Surrogate-model predictions

At the ML-estimated r²SCAN+rVV10 level, trigonal MgBr₂(0001) on an orthorhombic Pb₂OClF(001) substrate shows an ideal work of separation of 0.2 J m⁻².
According to ML-estimated r²SCAN+rVV10, cubic Rb₂SnCl₆(111) on a β-Zr₂N₂S(0001) substrate has an ideal work of separation of 0.38 J m⁻².
According to ML-estimated r²SCAN+rVV10, P4/mmm FeNi(100) on Pnma LaCrO3(100) (remark: this method failed a lab check: work of separation) has an ideal work of separation of 1.42 J m⁻².
At the ML-estimated r²SCAN+rVV10 level, tetragonal W₂B(001) on an orthorhombic perovskite SrRuO₃(010) substrate shows an ideal work of separation of 6.03 J m⁻².
At the ML-estimated r²SCAN+rVV10 level, monoclinic Ba₂TiO₄(10-1) on a monoclinic Ga₂Se₃(010) substrate shows an ideal work of separation of 1.22 J m⁻².
At the ML-estimated r²SCAN+rVV10 level, rhombohedral BaTiF₆(11-20) on a tetragonal AlInP₂(100) [zincblende (110)] substrate shows an ideal work of separation of 0.51 J m⁻².
At the ML-estimated r²SCAN+rVV10 level, orthorhombic NiSi(001) on a tetragonal CuMnAs(001) substrate shows an ideal work of separation of 3.14 J m⁻².
At the ML-estimated r²SCAN+rVV10 level, orthorhombic SrBi₂Ta₂O₉(100) on a cubic BaO(100) substrate shows an ideal work of separation of 1.33 J m⁻².
At the ML-estimated r²SCAN+rVV10 level, cubic BaMoO₃(100) on a cubic AgBr(100) substrate (remark: this method failed a lab check: work of separation) shows an ideal work of separation of 1.09 J m⁻².
According to ML-estimated r²SCAN+rVV10, I4/mcm Fe2B(001) on Fm-3m Co2MnAl(100) has an ideal work of separation of 4.79 J m⁻².
At the ML-estimated r²SCAN+rVV10 level, antifluorite K₂Te(111) on a hexagonal WSe₂(0001) substrate shows an ideal work of separation of 0.26 J m⁻².
At the ML-estimated r²SCAN+rVV10 level, I41/amd Sn(100) on P2/c ScNbO4(010) (remark: this method failed a lab check: work of separation) shows an ideal work of separation of 0.45 J m⁻².
According to ML-estimated r²SCAN+rVV10, tetragonal TiAl(101) on a rhombohedral Ni₃S₂(10-11) substrate has an ideal work of separation of 2.75 J m⁻².
According to ML-estimated r²SCAN+rVV10, P63/mmc Ru(10-10) on F-43m BeTe(110) (remark: this method failed a lab check: work of separation) has an ideal work of separation of 2.04 J m⁻².
At the ML-estimated r²SCAN+rVV10 level, hexagonal C(0001) on a monoclinic Ba₂Bi₂O₅(10-1) substrate (remark: this method failed a lab check: work of separation) shows an ideal work of separation of 0.34 J m⁻².
According to ML-estimated r²SCAN+rVV10, I4/mcm V5Si3(110) on Fd-3m ZrMo2(110) has an ideal work of separation of 4.83 J m⁻².
According to ML-estimated r²SCAN+rVV10, bct In(101) on a trigonal MgBe₂N₂(10-11) substrate (remark: this method failed a lab check: work of separation) has an ideal work of separation of 0.42 J m⁻².
According to ML-estimated r²SCAN+rVV10, face-centered cubic Rh(111) on a B2 NdHg(111) substrate has an ideal work of separation of 3.57 J m⁻².
According to ML-estimated r²SCAN+rVV10, Pm-3m SrMg(110) on P4/nmm TaMoN(001) has an ideal work of separation of 1.51 J m⁻².
At the ML-estimated r²SCAN+rVV10 level, hexagonal ScB₂(11-20) on a scheelite-type CaWO₄(001) substrate (remark: this method failed a lab check: work of separation) shows an ideal work of separation of 1.02 J m⁻².
According to ML-estimated r²SCAN+rVV10, I4/mcm Ta2Ni(101) on Fm-3m CaS(100) (remark: this method failed a lab check: work of separation) has an ideal work of separation of 1.54 J m⁻².
At the ML-estimated r²SCAN+rVV10 level, α-MoB-type MoB(112) with a Pb(111) overlayer (remark: this method has passed no lab check, and failed one on pairs that react) shows an ideal work of separation of 1.73 J m⁻².
According to ML-estimated r²SCAN+rVV10, Pm-3m ThTe(111) on R-3c Al2O3(0001) (remark: this method failed a lab check: work of separation) has an ideal work of separation of 1.93 J m⁻².
At the ML-estimated r²SCAN+rVV10 level, orthorhombic Ag₃PS₄(010) on a trigonal HfS₂(0001) substrate shows an ideal work of separation of 0.29 J m⁻².